# Predictions of a model fitted to DFT for materials that may not exist (not simulated directly)

ML-r2SCAN gives RbMg3Mn2O8 (C2/m) a predicted least direct gap of 0.54 eV. ML-r2SCAN predicts that LiYMgMoN₄ (P2₁/c) has a predicted least direct gap of 2.63 eV.